# Surrogate-model predictions for known or invented materials (not first-principles results)

We ran ML-r²SCAN+rVV10 on the interchange of one As atom and one S atom in orthorhombic SnAs2S7 [Fddd] (charge: 0) and found that its energy cost of swapping two nearby atoms is 2.2 eV. We ran ML-r²SCAN+rVV10 with HSE06 band edges on a cadmium monovacancy in rhombohedral K4CdAs2 [R-3m] (remark: further charges may be stable) and found that its transition level ε(+1/0) measured from the VBM is 0.7 eV. When trigonal LaThC [P3m1] is calculated with ML-DFT-r2SCAN, the ρ(300 K) is 61 micro-ohm cm. When monoclinic HfZr4C4 [P2/c] is calculated with ML-DFT-r2SCAN, the average linear thermal expansion coefficient at 300 K is 5 10⁻⁶/K. When amorphous HfWON (17.6 at.% Hf, 14.4 at.% W, 47.6 at.% O and 20.4 at.% N) is calculated with ML-r²SCAN with HSE06's shift (remark: a learned potential made the glass; this method failed a lab check), the estimated Eg (Tauc) is 3.3 eV. When a Sb(0001)/Co2Si-type Ni2Si(100) stack is calculated with ML-r²SCAN+rVV10 (remark: this method failed a lab check), the work of separation W_sep is 1.5 J m⁻². We ran ML-DFT-r2SCAN on the (11-23) surface of Th2Al3Ge [R-3m] and found that its work function is 3.6 eV. When monoclinic Hf2SnC [P2] is calculated with ML-DFT-r2SCAN, the ρ(300 K) is 18 micro-ohm cm. We ran ML-DFT-r2SCAN on monoclinic Sr2GeIrS6 [C2/m] (remark: without LO-TO splitting) and found that its maximum zone-center phonon frequency (no LO-TO splitting) is 410 cm-1. We ran ML-r²SCAN+rVV10 on a film of TiN(100) on rhombohedral MoS2(0001) (remark: this method failed a lab check) and found that its work of separation W_sep is 0.8 J m⁻². When a sulfur monovacancy in orthorhombic RbMgAlS3 [Cmcm] (Δμ at the growth limit of lowest defect ΔHf) is calculated with ML-r²SCAN with HSE06 band edges (remark: further charges may be stable), the defect formation energy at mid-gap is 1.1 eV. When CrMo [P4/nmm] is calculated with ML-DFT-r2SCAN, the shear elastic modulus is 118 GPa. When a silicon atom occupying a phosphorus lattice site in orthorhombic HgPbP14 [Pnma] is calculated with ML-r²SCAN with HSE06 band edges (remark: further charges may be stable), the acceptor ionization energy (0/−1) is 0.7 eV. When the LaInO3(100)/BAs(110) heterojunction is calculated with ML-r²SCAN+rVV10 with HSE06 band edges, the ΔEv (LaInO3 relative to BAs) is -3.2 eV. We ran ML-DFT-r2SCAN on the Ti2Ga3/Ga2AsP(001) contact and found that its interface energy E_int is 0.7 J m⁻². We ran ML-r²SCAN+rVV10 on monoclinic LiCd2InSe2S2 [Cm] and found that its valence-band hole effective mass is 0.8 m_e.